# Surrogate-model predictions for real and hypothetical materials (not calculations)

TiGaAgSe₄ (I4̄, tetragonal) | ML-r2SCAN+rVV10 and r2SCAN | C44: 16 GPa
Mo₁₀Tc₂Fe₃In₉Zr₁₂ (P3̄m1, trigonal) | ML-r²SCAN | C44: 53 GPa
MoTi₇N₈ (P6̄m2, hexagonal) | ML-r²SCAN | C44: 191 GPa
LaY3Mg4Sb12 (Pmn21) | ML-r²SCAN | C44: 27 GPa
MgSn₂Si₄O₁₂ (Fmmm, orthorhombic) | ML-r²SCAN | C44: 47 GPa
AlMgSc₂ (P4/mmm, tetragonal) | ML-r²SCAN | C44: 76 GPa
MgRaSrSbAs (Cmc2₁, orthorhombic) | ML-r2SCAN+rVV10 and r2SCAN | C44: 19 GPa
PtMgY₄ (F4̄3m, cubic) | ML-r²SCAN | C44: 22 GPa